{"compound": "copper telluride Cu₃Te₂", "space_group": "P2₁/m", "method": "ML-r²SCAN", "lightness in the CIE L*a*b* color space": 62}